Machine-learning estimates, not calculations

* Ni (001)/ZrO2 (001) (tetragonal zirconia type): estimated r2SCAN+rVV10 (remark: this method failed a lab check: a work of adhesion's change between two substrates) work of separation W_sep 1.71 J/m²
* Fm-3m Co2MnSi (111)/Im-3m Fe (111) junction: estimated r2SCAN+rVV10 work of separation W_sep 5.92 J/m²
* P4/nmm ZrSiSe (001)/Fm-3m SrCl2 (111) junction: estimated r2SCAN+rVV10 (remark: this method failed a lab check: work of separation) work of separation W_sep 0.2 J/m²
* Pm-3m Ba3SnO (100)/Pnma TiSi (001) junction: estimated r2SCAN+rVV10 work of separation W_sep 1.49 J/m²